Estimated by a model fitted to DFT

{"compound": "α-Al2O3", "space_group": "R-3c", "system": "Fe_Al-V_Al pair", "method": "estimated HSE06", "Fermi-level-dependent binding energy at mid-gap [eV]": 0.39}
{"compound": "anatase TiO2", "system": "Ru atom at an interstitial site, q = +1", "method": "estimated r2SCAN", "migration energy [eV]": 1.33}